Values estimated by a neural network for real and hypothetical materials (not simulated directly).

ML-DFT-r2SCAN predicts that Ba₆Cd₃FeO₁₂ (space group I2₁2₁2₁, No. 24) has a shear elastic modulus of 38.4 GPa.
ML-DD-RSH-CAM gives a P monovacancy (V_P) in ordered Ga₀.₈₇₅Al₀.₁₂₅P (space group F4̄3m, No. 216) (remark: further charges may be stable) an E(0/-1) - E_VBM of 1.41 eV.